Estimated by a model fitted to DFT

{"formula": "4H-SiC", "case": "migration of the Mo interstitial, +4 charge state", "xc": "surrogate r2SCAN", "migration barrier [eV]": 2.63}